# Estimates from a network trained on simulations for materials that may not exist

With ML-r²SCAN+rVV10 with HSE06 band edges, we obtain for trigonal La₂O₃(0001) covered by Ti₅Al₂C₃(0001) (remark: this method failed a lab check) an E_c − E_F at the interface of 0.75 eV.

Calculations on PbS(110) covered by Sm(0001) with ML-r²SCAN+rVV10 with HSE06 band edges (remark: this method failed a lab check; 4f levels left out) yield an E_c − E_F at the interface of -0.11 eV.

Calculations on Cu₂CdGeSe₄(001) covered by Nb(110) with ML-r²SCAN+rVV10 with HSE06 band edges (remark: this method failed a lab check) yield an E_c − E_F at the interface of 0.38 eV.

With ML-r²SCAN+rVV10 with HSE06 band edges, we obtain for GeSb₂Te₄(0001) covered by Pd₂B(010) (remark: this method failed a lab check) an E_c − E_F at the interface of -0.01 eV.

Calculations on trigonal SiO₂(011̄1) covered by TiAl₃(112) with ML-r²SCAN+rVV10 with HSE06 band edges (remark: this method failed a lab check) yield an E_c − E_F at the interface of 2.97 eV.

Calculations on perovskite CaSnO₃(001) covered by HfRu(110) with ML-r²SCAN+rVV10 with HSE06 band edges (remark: this method failed a lab check) yield an E_c − E_F at the interface of 0.11 eV.

With ML-r²SCAN+rVV10 with HSE06 band edges, we obtain for AgAlO₂(112̄0) covered by Hf(101̄1) (remark: this method failed a lab check) an E_c − E_F at the interface of 0.49 eV.

Calculations on GeS(100) covered by YPd₃(100), fit 2 with ML-r²SCAN+rVV10 with HSE06 band edges (remark: this method failed a lab check) yield an E_c − E_F at the interface of 0.74 eV.